# Predictions of a model fitted to DFT (not simulated directly)

When ErAsO4 (space group I41/a) is calculated with ML-r²SCAN, the vibrational free energy at 100 K is 73.2 meV per atom.